# Estimates from a network trained on simulations for materials that may not exist

monoclinic KNa2SbSe3 (space group No. 11)
functional: ML-r2SCAN and r2SCAN+rVV10
total (electronic + ionic) dielectric constant: 9

rhombohedral ordered BeTe0.5Se0.5 (space group No. 160)
functional: ML-r2SCANh
total (electronic + ionic) dielectric constant: 8

La3NiAlSe7 (space group P63)
functional: ML-r2SCAN and HSE06
total (electronic + ionic) dielectric constant: 17

Ca4Mn3O3(SiO3)3(CO3) (space group C2)
functional: ML-r2SCAN+U and HSE06
total (electronic + ionic) dielectric constant: 11